Machine-learning estimates, not calculations

{"compound": "diamond", "system": "1NN complex of N at a site normally held by C with one Na atom in an interstitial position", "method": "ML-HSE06", "binding energy for N_C(+1) + Na_i(+1) → N_C–Na_i(+2) [eV]": -1.13}
{"compound": "monoclinic ZrO2", "system": "nearest-neighbour configuration of one As atom in place of a host O atom and F on the O sublattice", "method": "surrogate HSE06", "binding energy of the pair in charge state +4 [eV]": -0.18}
{"compound": "GaAs", "system": "0 state of substitutional W on the Ga sublattice diffusing with a Ga vacancy, zinc-blende", "method": "ML-r2SCAN", "migration enthalpy [eV]": 2.2}
{"compound": "zinc-blende BAs", "system": "C on B's site next to P on As's site", "method": "ML-HSE06", "pair binding energy for a Fermi level at the valence band's top [eV]": 0.08}
{"compound": "4H-SiC", "system": "single Pd atom replacing C and a single Ge atom replacing Si on neighbouring sites", "method": "ML-predicted HSE06", "neutral-state association energy [eV]": 0.12}
{"compound": "SiGe, ordered as zinc blende (the real alloy is random)", "system": "B_Si substitution next to a Mn_i interstitial", "method": "surrogate HSE06", "remark": "shallow levels aren't counted", "transition level for +1/0 relative to the VBM [eV]": 0.57}
{"compound": "HfSiO4", "space_group": "I41/amd", "system": "Al on Si's site next to a vacancy of Hf", "method": "estimated HSE06", "remark": "shallow levels aren't counted", "transition level for -3/-4 relative to the VBM [eV]": 2.6}
{"compound": "h-BN", "system": "Fe at a site normally held by B immediately neighbouring the Al-on-B substitution", "method": "surrogate HSE06", "remark": "shallow levels aren't counted", "location of ε(+1/0) above the valence band edge [eV]": 0.89}
{"compound": "monoclinic HfO2", "system": "vacancy of Hf next to a vacancy of Hf", "method": "surrogate HSE06", "remark": "shallow levels aren't counted", "ε(-4/-8) above the valence band maximum [eV]": 2.86}
{"compound": "CaF2", "space_group": "Fm-3m", "system": "Na on Ca's site next to Sn on Ca's site", "method": "ML-HSE06", "binding energy of the complex formed via Na_Ca(-1) + Sn_Ca(-1) → Na_Ca–Sn_Ca(-2) [eV]": -0.27}
{"compound": "InGaZnO4", "space_group": "P2/m", "system": "Ag_Zn substitutional defect and the O monovacancy on neighbouring sites, an ordered alloy", "method": "surrogate HSE06", "remark": "shallow levels aren't counted", "+2/+1 thermodynamic level (from VBM) [eV]": 0.21}
{"compound": "rock-salt MgO", "system": "Na_Mg-C_i complex", "method": "estimated HSE06", "remark": "shallow levels aren't counted", "0/-1 transition level relative to the CBM (downward) [eV]": 2.68}